crystal & space group & theory & separation of the two highest valence bands in the VBM spin channel [eV] \\
\hline
triclinic AlCo$_{3}$Bi$_{2}$O$_{9}$ & P1 & ML-r2SCAN+U & 0.056 \\
triclinic Pb$_{2}$MgV$_{2}$Bi$_{4}$O$_{14}$ & P1 & ML-r2SCAN+U & 0.088 \\
monoclinic Zr$_{3}$SnMo$_{8}$O$_{32}$ & C2 & ML-r2SCAN & 0.004 \\
monoclinic Ba$_{4}$Li$_{3}$Np$_{2}$Ag$_{3}$S$_{12}$ & C2/m & ML-r2SCAN+rVV10 & 0.112 \\
monoclinic Cs$_{2}$Ca$_{2}$NpSe$_{4}$ & C2/m & ML-r2SCAN+rVV10 & 0.108 \\
triclinic C$_{10}$H$_{14}$Br$_{2}$MnP$_{2}$Se$_{2}$ & P$\bar{1}$ & ML-r2SCAN+rVV10 & 0.103 \\
tetragonal K$_{2}$PuF$_{2}$Cl$_{4}$ & P4/ncc & ML-r2SCAN+rVV10 & 0.015 \\
hexagonal KPuO$_{2}$(CO$_{3}$) & P6$_{3}$/mmc & ML-r2SCAN+U & 0.000 \\